Within ML-r2SCAN meta-GGA, Co2FeAs3 (Pnma) is found to have a predicted band gap of 0.0 eV.

Within ML-r2SCAN+rVV10, the (3 1 1) surface plane of Si8Ni3Sn5PtRh (F-43m) is found to have a work function of 4.6 eV.

the interface between Fe(110) and TiSi(210) was studied in ML-r2SCAN+rVV10 (remark: this method failed a lab check), where its work of separation equals 3.8 J/m².

Within ML-HSE06 hybrid DFT, the (1 0 2) surface plane of AgSnTeF (P4/nmm) (from the bulk band edges) is found to have an ionization energy of 4.7 eV.

Within ML-r2SCAN meta-GGA, LaMg2In2FeSn15 (P-4m2) is found to have a phonon-limited resistivity at 300 K of 89 μΩ cm.

Bi2In2Sc5Zr8 (P6_3/mmc) was studied in ML-r2SCAN meta-GGA, where its phonon-limited resistivity at 300 K equals 114 μΩ cm.

Within ML-r2SCAN+rVV10, ScSeBr (Pmmn) is found to have a hole mass of 0.5 m_e.

1L MoSSe (S side down)/Nb(100) was studied in ML-r2SCAN+rVV10 with HSE06 band edges (remark: this method failed a lab check), where its electron barrier equals 0.8 eV.

The (100) surface of Mg2CoH6 (P42/mnm) was studied in ML-r2SCAN meta-GGA, where its work function equals 3.8 eV.

Within ML-r2SCAN with HSE06 band edges, YAg on Ge(110) (remark: this method failed a lab check) is found to have an electron barrier of 0.5 eV.

Within ML-r2SCAN meta-GGA, Ca3Ge3Al (C2/m) is found to have a plasma frequency of 2.0 eV.

Ta4H8I2GeO2 (R-3m) was studied in ML-HSE06 hybrid DFT, where its electronic permittivity equals 7.8.

The (1 0 1) surface plane of BiAu2Ba4Sb (P4/mmm) was studied in ML-r2SCAN+rVV10, where its ionization energy equals 3.0 eV.

amorphous Co45Al32Si23 oxide was studied in ML-r2SCAN+rVV10 (remark: a learned potential made the glass), where its Young's modulus equals 100 GPa.

Within ML-HSE06 + SOC, the GaAsSb (Sb fraction 0.125)/AlAs interface, (001) orientation, at the in-plane lattice constant of In0.5Al0.5P (remark: this method failed a lab check) is found to have an electron barrier from the first layer into the second of 0.1 eV.

Within ML-r2SCAN meta-GGA, Co–Zr–B glass (79 at.% Co, 16 at.% Zr and 5 at.% B) (remark: a learned potential made the glass; the modulus is about 15% above a fully relaxed glass's) is found to have a Young's modulus of 138 GPa.

a film of NiAl on AlGaAs2(001) was studied in ML-r2SCAN with HSE06 band edges (remark: this method failed a lab check), where its electron barrier equals 0.9 eV.

Within ML-r2SCAN meta-GGA, the (010) surface of SnCd3 (Pmmn) is found to have a work function of 4.1 eV.

the SiGe (Ge fraction 0.875)/SiGe (Ge fraction 0.375) interface, (001) orientation, at the in-plane lattice constant of Si0.25Ge0.75 was studied in ML-HSE06 + SOC (remark: this method failed a lab check), where its hole barrier from the first layer into the second equals 0.3 eV.

CaSrN (R3m) was studied in ML-r2SCAN meta-GGA, where its phonon-limited resistivity at 300 K equals 11 μΩ cm.

The (2 0 -1) surface plane of SnGaIn4 (C2/m) was studied in ML-r2SCAN meta-GGA, where its surface energy equals 0.4 J/m2.

Within ML-HSE06 hybrid DFT, TaAgO3 (P4mm) is found to have a predicted band gap of 3.0 eV.

monolayer InSe on Ag(111) was studied in ML-r2SCAN+rVV10, where its unrelaxed work of separation equals 0.6 J/m².

SiMgTiOx glass (Si:Mg:Ti = 64:33:3) was studied in an ML model of a learned potential, where its density equals 2.4 g/cm³.

Within ML-r2SCAN+rVV10, 1L ZrSe2/Ca2N is found to have a unrelaxed work of separation of 2.0 J/m².

IrSnNi4ScBa2 (I4/m) was studied in ML-DFT (PBEsol), where its formation energy equals -0.3 eV/atom.

The (0 0 1) surface plane of SrNaP3O9 (P-1) was studied in an ML model of the study of adsorption in HSE06 (starting from r2SCAN's structures), where its adsorption energy of OH by HSE06 equals 2.5 eV.

a film of Ti2Cu3 on GaN(000-1) was studied in ML-r2SCAN meta-GGA, where its interface energy equals -0.2 J/m².

InHfOx glass (In:Hf = 58:42) was studied in ML-r2SCAN meta-GGA (remark: a learned potential made the glass), where its static dielectric constant equals 18.

ScF3 (R-3c) was studied in ML-r2SCAN meta-GGA (remark: without LO-TO splitting), where its highest zone-center phonon frequency equals 615 cm-1.

Within ML-r2SCAN meta-GGA, a dilute Al impurity in body-centered cubic Ta is found to have a heat of solution from its element of -0.4 eV.

Within ML-r2SCAN meta-GGA, a neutral V_N center in NbTiHf2N4 (R-3m) (μ_N at the N-rich limit) is found to have a formation energy of 2.6 eV.